* Ca2GeSiN4 in I-4, Te_Ge center: ML-r2SCAN with HSE06 band edges (remark: further charges may be stable) charge-state transition level (1+/0) referenced to the VBM 2.6 eV
* amorphous Ni35Zn27Sn24Ta14 oxide: ML-r2SCAN+rVV10 (remark: a learned potential made the glass) energy of formation -1.9 eV atom⁻¹
* CdPt on amorphous ZrO2: ML-r2SCAN meta-GGA (remark: a learned potential made the glass; this method failed a lab check) effective gate work function φ_m,eff 4.3 eV
* Bi2Cr4Mn6B3O20 in P3m1: ML-r2SCAN+U predicted energy gap 2.0 eV
* β-AlGaO3/β-Al1.5In0.25Ga0.25O3 heterostructure on a (−201) β-Al1.25In0.25Ga0.5O3 substrate: an ML model of a dielectric-dependent hybrid+SOC (remark: this method failed a lab check) CBM of β-Al1.5In0.25Ga0.25O3 relative to β-AlGaO3 0.2 eV
* CGa3 in P-6m2: ML-DFT-LDA bulk modulus B 105 GPa
* In0.125Al0.375Ga0.5N/In0.0625Al0.8125Ga0.125N heterostructure on a (0001) Cd0.1875Zn0.8125O substrate: ML-HSE06+SOC (remark: this method failed a lab check) VBM of In0.125Al0.375Ga0.5N relative to In0.0625Al0.8125Ga0.125N 0.2 eV
* I4/mmm Sr4P2O(110) on Fm-3m RbF(100): ML-r2SCAN+rVV10 with HSE06 band edges VBM of Sr4P2O relative to RbF 5.8 eV
* (110)-oriented Ga4BeSe7 surface in Imm2: ML-r2SCAN meta-GGA γ_surf 0.4 J/m²
* (118)-oriented Pt2Sr surface in I41/amd: ML-r2SCAN meta-GGA γ_surf 1.2 J/m²
* Li4Hf2TiS6 in P21/m: ML-r2SCAN meta-GGA formation enthalpy -1.6 eV atom⁻¹
* CsNpCl6 in C2/m: ML-r2SCAN+rVV10 formation enthalpy -2.0 eV atom⁻¹
* Fe2GaAlO6 in Pnma: ML-r2SCAN meta-GGA isotopically pure average lattice thermal conductivity at 300 K (r2SCAN, BTE) 8 W m-1 K-1
* Li2CN2 in I4/mmm, Cu_Li center: ML-HSE06 hybrid DFT (remark: further charges may be stable) charge-state transition level (1+/0) referenced to the VBM 0.9 eV
* TaScF8 in P21: ML-HSE06 hybrid DFT electronic dielectric constant 2.2
* MnLi5N4 in Pmmn: ML-r2SCAN, quasi-harmonic to first order r2SCAN-calculated average linear thermal expansivity at T = 300 K 19 10⁻⁶/K
* YMg3AsP2 in P63mc: ML-r2SCAN+rVV10 bulk modulus B 68 GPa
* interface between TiN(001) and ZrO2(−111) (baddeleyite structure): ML-r2SCAN+rVV10 with HSE06 band edges Φ_Bn 0.9 eV
* In2Ga in P4/nmm: ML-r2SCAN meta-GGA G 7 GPa
* (100)-oriented Pd4Ni surface in I4/m: ML-r2SCAN meta-GGA E_ads of H2O (r2SCAN) -0.5 eV
* In2Zn2Pd4Mg3 in P-3m1: ML-r2SCAN meta-GGA predicted energy gap 0.0 eV
* Bi3LaTe6 in P21/m: ML-r2SCAN+rVV10 bulk modulus B 33 GPa
* Mg2Zn2NiAu8 in Cm: ML-r2SCAN meta-GGA ω_p 5.6 eV
* Al3ZnAg2 in P4/mmm: ML-r2SCAN meta-GGA G 27 GPa